Compound & Method & Remark & E$_v$(first layer) - E$_v$(second layer) [eV] \\
\hline
interface of Zn$_{0.25}$Mg$_{0.75}$S$_{0.4375}$Te$_{0.5625}$ with HgCdSe (56.25% Hg) (substrate: InP(110)) & ML-HSE06 + spin-orbit coupling & this method failed a lab check & -0.33 \\
In0.3125Ga0.6875As0.3125Sb0.6875/In0.75Al0.25As0.9375Sb0.0625 on Al0.9375Ga0.0625Sb(001) & ML-HSE06 + spin-orbit coupling & this method failed a lab check & 0.43 \\
In0.8125Al0.1875As0.25P0.75/Hg0.125Cd0.875S on GaAs0.75Sb0.25(001) & ML-HSE06 + spin-orbit coupling & this method failed a lab check & 0.87 \\
interface of GaSb with Al$_{0.0625}$Ga$_{0.9375}$As$_{0.5625}$Sb$_{0.4375}$ (substrate: In$_{0.25}$Ga$_{0.75}$As(001)) & ML-HSE06 + spin-orbit coupling & this method failed a lab check & 0.57 \\
interface of InP with In$_{0.1875}$Al$_{0.0625}$Ga$_{0.75}$As$_{0.375}$Sb$_{0.625}$ (substrate: InP(001)) & ML-HSE06 + spin-orbit coupling & this method failed a lab check & -1.01 \\
interface of AlGaAs (12.5% Al) with Al$_{0.625}$Ga$_{0.375}$As$_{0.5625}$P$_{0.4375}$ (substrate: InP(001)) & ML-HSE06 + spin-orbit coupling & this method failed a lab check & 0.37 \\
AlAs0.8125P0.1875/AlAs0.9375P0.0625 on GaAs(001) & ML-HSE06 + spin-orbit coupling & this method failed a lab check & -0.05 \\
interface of Al$_{0.1875}$Ga$_{0.8125}$As$_{0.75}$Sb$_{0.25}$ with Al$_{0.875}$Ga$_{0.125}$As$_{0.125}$Sb$_{0.875}$ (substrate: InP(001)) & ML-HSE06 + spin-orbit coupling & this method failed a lab check & -0.16 \\